Estimated by a model fitted to DFT

At the ML-estimated HSE06 level, Ta on Si's site next to interstitial O in β-Si3N4 shows a binding energy of the -1 complex of 2.44 eV. According to ML-HSE06, Cu at an interstitial site as a nearest neighbour of Al occupying one Zn site in zinc-blende ZnS has a binding energy with the Fermi level at the conduction band's bottom of 0.83 eV. According to ML-predicted HSE06, substitutional boron on the indium sublattice paired with yttrium replacing a gallium atom in InGaZnO4 (P2/m) (an ordered alloy) (remark: shallow levels aren't counted) has a thermodynamic charge transition level (+1/0) from the valence band of 0.5 eV. At the ML-predicted HSE06 level, Al on Zr's site next to Si on O's site in monoclinic ZrO2 (P21/c) (remark: shallow levels aren't counted) shows a -2/-3 charge-state transition energy above the VBM of 3.76 eV. According to ML-estimated HSE06, a complex of the Hf-on-Mo substitution and the In-on-Mo substitution at nearest-neighbour separation in 2H-MoS2 (P63/mmc) has a binding energy of the neutral pair of 0.16 eV. According to ML-HSE06, Ge on Zn's site next to Hf on Zn's site in zinc-blende ZnSe (F-43m) has a reaction energy gain for Ge_Zn(0) + Hf_Zn(+2) → Ge_Zn–Hf_Zn(+2) of 0.34 eV. At the surrogate HSE06 level, substitutional Al on the Si site paired with a single P atom replacing Ge at nearest-neighbour distance in SiGe, ordered as zinc blende (the real alloy is random) shows a binding energy (positive if they attract) (Fermi level at the valence band's top) of 0.73 eV. According to ML-HSE06, the nearest-neighbour configuration of the Zr-on-Ga substitution and a vacancy left by a missing In atom in CuAu-I ordered InGaAs2 (P-4m2) (an ordered alloy) has a binding energy (positive if they attract) (Fermi level at mid-gap) of 0.62 eV.